Estimates for ideal, clean interfaces

## Pm-3m TiRu(110)/Im-3m lithium(100) interface
estimated r2SCAN+rVV10 results
work of separation: 2.17 J m⁻²

## I-42m Cu2CdGeTe4(110)/R-3m KSmS2(10-14) interface
estimated r2SCAN+rVV10 results
work of separation: 0.47 J m⁻²

## Pm-3m BaNbO3(111) on P63/mmc InSe(0001)
estimated r2SCAN+rVV10 results
remark: this method failed a lab check: work of separation
work of separation: 0.99 J m⁻²

## I4/mcm cobalt distannide (101)/Fm-3m rhodium(111) interface
estimated r2SCAN+rVV10 results
work of separation: 3.19 J m⁻²

## Pm-3m lanthanum tristannide (100)/Ibam Na3AgO2(001) interface
estimated r2SCAN+rVV10 results
remark: this method failed a lab check: work of separation
work of separation: 0.91 J m⁻²

## Pnma cobalt monoboride (001)/P-6m2 tantalum nitride (10-11) interface
estimated r2SCAN+rVV10 results
work of separation: 4.62 J m⁻²

## I-42d AgAlS2(101) on Pnnm FeSe2(101)
estimated r2SCAN+rVV10 results
work of separation: 0.46 J m⁻²

## P63mc GaN(10-10) on I41/a SrZnF4(101)
estimated r2SCAN+rVV10 results
work of separation: 1.35 J m⁻²

## R-3 Pd20Te7(01-12)/Fm-3m Co2FeAl(100) interface
estimated r2SCAN+rVV10 results
work of separation: 3.16 J m⁻²

## Pm-3m NdHg(110)/P-3m1 CaCd2P2(0001) interface
estimated r2SCAN+rVV10 results
remark: this method failed a lab check: work of separation
work of separation: 1.34 J m⁻²

## C2/m Pt3Si(10-1)/I4/mmm bismuth oxyselenide (103) interface
estimated r2SCAN+rVV10 results
remark: this method failed a lab check: work of separation
work of separation: 1.37 J m⁻²

## C2/m Pt3Si(11-1)/P63/mmc molybdenum disulfide (0001) interface
estimated r2SCAN+rVV10 results
remark: this method failed a lab check: work of separation
work of separation: 1.14 J m⁻²

## Fd-3m YPt2(111)/P-3m1 SrMg2Bi2(0001) interface
estimated r2SCAN+rVV10 results
remark: this method failed a lab check: work of separation
work of separation: 1.78 J m⁻²

## P42/mnm zinc antimonate (100)/P42/mnm magnesium antimonate (100) interface
estimated r2SCAN+rVV10 results
work of separation: 3 J m⁻²

## I4/mmm hafnium dihydride (101)/Pm-3m HoRh(110) interface
estimated r2SCAN+rVV10 results
work of separation: 2.3 J m⁻²

## P-3m1 ThCu2P2(10-11) on P-3m1 MgCl2(0001)
estimated r2SCAN+rVV10 results
work of separation: 0.28 J m⁻²

## lanthanum gallate (010) (orthorhombic perovskite structure) covered by iridium(001)
estimated r2SCAN+rVV10 results
remark: this method failed a lab check: a work of adhesion's change between two substrates
work of separation: 2.26 J m⁻²

## P4/mmm FePt(101) on P63/mmc PtSb(10-10)
estimated r2SCAN+rVV10 results
work of separation: 1.97 J m⁻²

## P63/mmc cobalt(10-11)/I-42d cadmium tin arsenide (110) interface
estimated r2SCAN+rVV10 results
remark: this method failed a lab check: work of separation
work of separation: 2.13 J m⁻²

## Fm-3m aluminum(100)/Cmcm YGe(111) interface
estimated r2SCAN+rVV10 results
work of separation: 1.79 J m⁻²

## I4/mmm Y2BiO2(101)/Pm-3n Nb3Te(100) interface
estimated r2SCAN+rVV10 results
work of separation: 2.02 J m⁻²

## Fm-3m rubidium chloride (100)/Fm-3m cesium hexachloroplumbate(IV) (100) interface
estimated r2SCAN+rVV10 results
work of separation: 0.15 J m⁻²

## P-3m1 Cs2PtC2(11-20)/R-3c gallium fluoride (01-12) interface
estimated r2SCAN+rVV10 results
work of separation: 0.88 J m⁻²

## P63/mmc lanthanum(0001)/Pm-3m ZrRu(100) interface
estimated r2SCAN+rVV10 results
work of separation: 4.09 J m⁻²

## Pmc21 InGaN2(010) [wurtzite (10-10)]/Pnma lanthanum rhodate (110) interface
estimated r2SCAN+rVV10 results
work of separation: 2.06 J m⁻²

## Fm-3m PtSn2(110)/I-42m V3S(100) interface
estimated r2SCAN+rVV10 results
work of separation: 2.31 J m⁻²

## C2/m tantalum diarsenide (20-1)/Pnma calcium orthogermanate (100) interface
estimated r2SCAN+rVV10 results
remark: this method failed a lab check: work of separation
work of separation: 0.6 J m⁻²

## Fm-3m Li2Te(111) on F-43m InP(110)
estimated r2SCAN+rVV10 results
work of separation: 0.46 J m⁻²

## Fm-3m titanium nitride (100)/F-43m ZrCoBi(100) interface
estimated r2SCAN+rVV10 results
remark: this method failed a lab check: work of separation
work of separation: 2.03 J m⁻²

## Fm-3m gold(111)/R-3m barium hexafluorotitanate (01-12) interface
estimated r2SCAN+rVV10 results
remark: this method failed a lab check: work of separation
work of separation: 0.32 J m⁻²

## Mg(0001) on YTaO4(−111) (M′-fergusonite structure)
estimated r2SCAN+rVV10 results
remark: this method failed a lab check: a work of adhesion's change between two substrates
work of separation: 0.71 J m⁻²

## N-terminated ditantalum nitride (0001) (ε-Fe2N structure) covered by Pt3Sn(111)
estimated r2SCAN+rVV10 results
remark: this method has passed no lab check, and failed one on pairs that react
work of separation: 2.32 J m⁻²